Neither calculated nor measured, every value below is a machine-learned model's estimate of what the named method would find. Some random noise has been added.

Question: For the CuPd(110)/SiO2(111) (α-cristobalite structure) interface with 4.8 atoms/nm² of Cl (remark: this method failed a lab check: a work of adhesion's change between two substrates), what is the work of separation (relaxed separated slabs minus the joined interface, per unit area, with the impurity on its preferred side) in surrogate r2SCAN+rVV10? Answer: 0.6 J/m2.
Surrogate HSE06 predicts the neutral binding energy (referenced to the two isolated neutral defects, positive if pairing is favoured) for a single Te atom replacing As as a nearest neighbour of an extra Co atom between lattice sites in In0.5Ga0.5As, with In and Ga in alternate (001) planes (the real alloy is mostly random) to be about 0.1 eV.
Checked the surrogate r2SCAN interface segregation energy (referenced to the dopant inside the semiconductor, negative if the best interface site attracts it) for substitutional Al on the Si site at the boundary between Si(110) and a film of RhO2 (remark: an idealized interface) and got -1.06 eV.
Based on surrogate r2SCAN, the interfacial dopant segregation energy for the RhSb/Si(001) heterointerface hosting an extra Zr atom between lattice sites (remark: an idealized interface) is estimated at about -2.9 eV.
Entry for one Ti atom in an interstitial position and substitutional Mg side by side in silicon (remark: all defects neutral): surrogate HSE06 pairwise binding energy = 2.11 eV.
Surrogate r2SCAN puts the minimum segregation energy (interface minus semiconductor interior, at the most favourable site) for substitutional Te placed at the LaB6-on-Si(111) interface (remark: an idealized interface) at about -1.4 eV.
For a system consisting of Pb(111) in contact with Hf-ended HfB2(0001) (aluminium diboride structure) across an interface containing N at a coverage of 1.14 ML (remark: not checked against measurements), the surrogate r2SCAN interfacial work of separation (both surfaces relaxed, impurity retained by the one that binds it more strongly) is 0.9 J/m2.
